Within ML-DFT-HSE06, beryllium fluoride (space group P4_2/nmc) is found to have a predicted E_g of 10.20 eV. Within ML-r2SCAN+rVV10, CrSbN3 (space group Pnma) is found to have a modulus of elasticity in shear of 83 GPa.